| crystal | case | theory | heat of solution from its element [eV] |
|---|---|---|---|
| fcc germanium | single platinum impurity atom | ML-r²SCAN | -0.38 |